{"formula": "rhombohedral CdGa6Br8", "sg": "R-3", "xc": "ML-DFT (r2SCAN)", "non-SOC r2SCAN band gap [eV]": 2.62}
{"formula": "HoSc15SbAs6", "sg": "Pm-3m", "xc": "ML-DFT (r2SCAN)", "real part ε1 of the complex permittivity for 633 nm light": 0.2}